# Output of a DFT surrogate for real and hypothetical materials

(101) Rh2S2Ir5Au11 surface (No. 123) by ML-RPBE -> RPBE ΔE_ads(*H) -0.31 eV
CuGa2 contact on AlGaSb2 (110) by ML-r²SCAN -> interfacial energy 0.68 J/m^2
DyNi2Ga (No. 38) by ML-r²SCAN -> B0 116 GPa
(111) C10H22PPt surface (No. 2), from the bulk band edges by ML-r²SCAN -> valence band maximum below the vacuum level 4.57 eV
SrS4O13 (No. 15) by ML-r2SCAN+U -> hole effective mass 17.6 mₑ
(01-12) Lu2ZrN2 surface (No. 164) by ML-r²SCAN -> surface energy 1.36 J/m^2
Li3Pb2PaSe6 (No. 12) by ML-HSE06 -> predicted bandgap energy 2.08 eV
(20-1) Sr3H2Ge4 surface (No. 12) by ML-r²SCAN -> workfunction 3.24 eV
(10-1) LaNdZn3P4 surface (No. 12) by ML-GGA-PBEsol -> surface energy 0.63 J/m^2
C8H10O4 (P-1), C and H on each other's sites, charge: 0 by ML-r²SCAN -> swap energy ΔE_swap for two nearby atoms 1.27 eV
Nb3N2 (R-3c) by ML-HSE06 -> predicted bandgap energy 0.00 eV
Zn (0001)/SnS (100) contact by ML-r2SCAN+rVV10 with HSE06 band edges (remark: this method failed a lab check) -> Schottky barrier height for electrons 0.42 eV
amorphous Ca45Sc29Sb26 oxynitride with 20% N by an ML model of a learned potential -> mass density 4.02 g/cm3
Sr8AuSb5 (No. 82) by ML-r2SCAN+rVV10 -> hole effective mass 1.08 mₑ
orthorhombic BaTiO3 (010) on cubic C (110), fit 2 by ML-r2SCAN+rVV10 with HSE06 band edges -> VBO (BaTiO3 relative to C) -1.75 eV
K4(NO3)2·3H2O (No. 15) by ML-r2SCAN+rVV10 -> hole effective mass 24.7 mₑ